compound  symmetry  system  theory  remark  result
4H-SiC–a-Ga0.5Si0.5N1.17 interface  -  -  ML-r2SCAN with hybrid band edges  a learned potential made the glass; this method failed a lab check  conduction band offset (Ga0.5Si0.5N1.17 minus 4H-SiC) 0.30 eV
Ba2Mn2Te2O11  P21/m, no. 11  -  ML-r2SCAN  -  hole effective mass m_p* 7.0 m_0
P-4m2 CdZnTe2(100) [zincblende (110)] on P-3m1 Tm2O2S(01-11)  -  -  ML-r2SCAN+rVV10 with HSE06 band edges  4f levels left out  valence band lineup (CdZnTe2 measured from Tm2O2S) 1.34 eV
CrTaO2(OH)2  C2/m, no. 12  -  ML-r2SCAN+rVV10  -  modulus of elasticity in shear 54 GPa
Ce3Cu3Sb4  I-43d, no. 220  copper vacancy  ML-r2SCAN with HSE06 band edges  further charges may be stable  transition level ε(0/−) measured from the VBM 0.06 eV
CdAs2O6 (10-10) (P-31m) with a PdTe (10-11) (P63/mmc) overlayer, coincidence cell 2  -  -  ML-r2SCAN+rVV10 with HSE06 band edges  this method failed a lab check  Schottky barrier to the conduction band 0.23 eV
Ba3Au4Pb4  P1, no. 1  -  ML-r2SCAN  -  Drude plasma frequency 2.46 eV
ordered ZnGe0.5Si0.5P2  I-4, no. 82  -  ML-r2SCAN  -  optical dielectric constant 10.0
Ba3Ga3TaSi2O14  P321  -  ML-r2SCANh  -  low-frequency dielectric constant 11.5
palladium in aluminum at 900 K  -  -  ML-r2SCAN  -  segregation free energy at grain boundaries (ΔF_seg) -0.36 eV
Gd2Sn2O7 (110) (Fd-3m) with a ZrSi2 (010) (Cmcm) overlayer  -  -  ML-r2SCAN+rVV10 with HSE06 band edges  this method failed a lab check; 4f levels left out  Schottky barrier to the conduction band 0.95 eV
Hf4Cr4Si7  I4/mmm, no. 139  -  ML-r2SCAN  -  estimated energy band gap 0.00 eV
ordered ZnSe0.2S0.8  I-4m2, no. 119  interstitial hydrogen, in the growth regime where the defect forms most readily  ML-r2SCAN with HSE06 band edges  further charges may be stable  energy of defect formation with the Fermi level at the gap centre 2.11 eV
Ag2Mg3I8  P21, no. 4  -  ML-r2SCAN  -  enthalpy of formation -0.92 eV per atom
AgTlTiO4  C2/c  (010) surface  ML-r2SCAN  -  VBM depth below vacuum 5.93 eV
Cr (110)/B-terminated CuAl2-type Mo2B (001) interface  -  -  ML-r2SCAN+rVV10  this method failed a lab check  work of separation W_sep 4.82 J/m2
CaLa31O32Se8S16  Pmm2  -  ML-r2SCAN  -  estimated energy band gap 0.67 eV
Ba2ZrSe4  P21/m  -  ML-r2SCAN+rVV10  -  hole effective mass m_p* 1.10 m_0
Ta5S6  C2/m, no. 12  -  ML-r2SCAN  -  enthalpy of formation -1.05 eV per atom
Fm-3m Ag(111) on C2/c YNbO4(22-1)  -  -  ML-r2SCAN+rVV10  this method failed a lab check  work of separation W_sep 0.73 J/m2
ordered Rb0.5K0.5TaSeO6  P312, no. 149  neutral oxygen vacancy, oxygen-rich environment  ML-HSE06  -  defect formation energy 1.31 eV
Rb5Ta4Tl5Se4S4Cl18  P1, no. 1  -  ML-r2SCAN+rVV10  -  hole effective mass m_p* 4.4 m_0
YInO3/PbZrO3 heterostructure, (001) orientation, at the in-plane lattice constant of SrZr0.25Hf0.75O3  -  -  an ML model of a dielectric-dependent hybrid + SOC  this method failed a lab check  valence band lineup (YInO3 measured from PbZrO3) -0.68 eV
4H-SiC–a-Ti0.9Sr0.1O1.9 interface  -  -  ML-r2SCAN with hybrid band edges  a learned potential made the glass; this method failed a lab check  conduction band offset (Ti0.9Sr0.1O1.9 minus 4H-SiC) -0.39 eV
In0.4375Al0.5625As0.375Sb0.625/AlAs1−xSbx (x = 0.5) heterostructure, (001) orientation, at the in-plane lattice constant of Ga0.875Al0.125As  -  -  ML-HSE06 + SOC  this method failed a lab check  valence band lineup (In0.4375Al0.5625As0.375Sb0.625 measured from AlAs0.5Sb0.5) 0.53 eV
Dy2Mo3O12  P-421m, no. 113  (110) surface, from the bulk band edges  ML-r2SCAN  4f levels left out  VBM depth below vacuum 8.69 eV
ordered ZnBiAs1.5P0.5  C2, no. 5  -  ML-r2SCAN+rVV10  -  lattice contribution to the thermal conductivity at 300 K (directional average, single isotope per element, r2SCAN + BTE) 5.0 W/(m·K)
a-Hf0.66Zr0.22La0.12O1.94  -  -  ML-r2SCAN+rVV10  a learned potential made the glass  energy of formation ΔE_f -3.74 eV per atom
Si0.71875Ge0.28125/Si0.9375Sn0.0625 on GaSb(001)  -  -  ML-HSE06 + SOC  this method failed a lab check  valence band lineup (Si0.71875Ge0.28125 measured from Si0.9375Sn0.0625) 0.08 eV
LaH(CN2)  P21/m, no. 11  -  ML-r2SCANh  -  low-frequency dielectric constant 12.6
CaY2F8  Imm2, no. 44  -  ML-r2SCAN  -  low-frequency dielectric constant 10.3
ordered Al0.6Ga0.4IrF6  R-3, no. 148  -  ML-HSE06  -  estimated energy band gap 3.80 eV